Predictions of a model fitted to DFT (not calculations).

Be₆Ga₃Si₂Ag₃Se₁₄ in P4̄ (at 300 K) was studied in ML-r2SCAN+rVV10, where its κ_lat (c axis) equals 2.33 W/(m K). Sc₂NF₃ in Pbcn (at 300 K) was studied in ML-r²SCAN, where its κ_lat (c axis) equals 7.1 W/(m K). Y₆Hf₇Co₃W₂O₃₀ in P2₁/c (at 300 K) was studied in ML-r2SCAN+U, where its κ_lat (c axis) equals 3.8 W/(m K). Within ML-r²SCAN, AgAu₃Sc₄O₈ in I4̄ (at 300 K) is found to have a κ_lat (c axis) of 4.0 W/(m K). KHgO in C2/m (at 300 K) was studied in ML-r2SCAN+rVV10, where its κ_lat (c axis) equals 1.98 W/(m K). Sr₂LaNbO₆ in P2₁/c (at 300 K) was studied in ML-r²SCAN, where its κ_lat (c axis) equals 1.73 W/(m K). Ti₇SnO₁₆ in P2₁/m (at 300 K) was studied in ML-r²SCAN, where its κ_lat (c axis) equals 4.3 W/(m K). Zn₂HfSnO₆ in P2₁/c (at 300 K) was studied in ML-r²SCAN, where its κ_lat (c axis) equals 3.6 W/(m K). Within ML-r²SCAN, FrScO₂ in P4/nmm (at 300 K) is found to have a κ_lat (c axis) of 1.81 W/(m K). Within ML-r²SCAN, Th2N2Se in P-3m1 (at 300 K) is found to have a κ_lat (c axis) of 10.7 W/(m K). MgIn2SnP4 in R-3 (at 300 K) was studied in ML-r2SCAN+rVV10, where its κ_lat (c axis) equals 17.5 W/(m K). Within ML-r²SCAN, barium orthoborate in Pnnm (at 300 K) is found to have a κ_lat (c axis) of 1.23 W/(m K).